Surrogate-model predictions

A pair made of molybdenum on the hafnium site and an interstitial iron atom in ferroelectric orthorhombic hafnium(IV) oxide was studied in ML-estimated HSE06, where its binding energy (positive = bound) for Mo_Hf^{0} + Fe_i^{1+} ⇌ (Mo_Hf–Fe_i)^{1+} equals 0.39 eV.